Surrogate-model predictions

{"formula": "P63/mmc CrSb (0001)/P63/mmc PtSb (10-10) junction", "xc": "ML-r2SCAN+rVV10", "work of separation [J/m²]": 1.96}
{"formula": "C2/m ZnV2O6(001) on Pbcn AlTaO4(010)", "xc": "ML-r2SCAN+rVV10", "work of separation [J/m²]": 1.62}